Hydrogen in an interstitial position (Hᵢ) in CaMg₂Sb₂ [#164] (Δμ at the growth limit of lowest defect ΔHf) was studied in ML-r2SCAN+rVV10 with HSE06 band edges (remark: further charges may be stable), where its defect formation energy E^f for a mid-gap Fermi level equals 1.5 eV.